Surrogate-model predictions for materials that may not exist:

ML-r²SCAN run on ZrSi3O8 [P3_221] finished: bulk modulus K = 37.0 GPa
ML-r²SCAN run on PtPd6Ta [P4/mmm] finished: bulk modulus K = 209 GPa